Values estimated by a neural network for real and hypothetical materials (not simulated directly):

Sr8ScAl3O14 in C2/c; ML-r²SCAN; static relative permittivity 15.9
ordered Hg$_{0.25}$Cd$_{0.75}$S in #31; ML-r²SCAN; ε$_{elec}$ from r2SCAN 6.06